ML-DD-RSH-CAM with spin-orbit coupling predicts that Bi2Nb2Sc6MgO18 [P1] has a predicted band gap of 4.68 eV.
ML-DFT-r2SCAN gives GaRu2B2 [I4/mmm] a bulk modulus of 250 GPa.
an ML model of a dielectric-dependent hybrid + spin-orbit coupling gives the AgNbO3–Ba0.5Ca0.5TiO3 heterointerface (substrate: CaZr0.75Ti0.25O3(001)) (remark: this method failed a lab check) a hole barrier from the first layer into the second of 0.61 eV.
ML-r²SCAN+rVV10 with HSE06 band edges predicts that the Nb5Se4(110)/MgTi2O5(110) contact (remark: this method failed a lab check) has an electron barrier of 0.52 eV.